These calculated values have been blurred a little, so none is exact

Within approximate DFT-HSE06, the carbon-carbon pair (C_i–C_i) in 4H-silicon carbide is found to have a binding energy (positive if they attract) (C_i(0) + C_i(+1) → C_i–C_i(+1)) of 4.52 eV. The indium-silicon pair (In_Hf–Si_Hf) in m-hafnia was studied in approximate DFT-HSE06, where its binding energy (positive if they attract) (In_Hf(-1) + Si_Hf(+1) → In_Hf–Si_Hf(0)) equals 1.07 eV.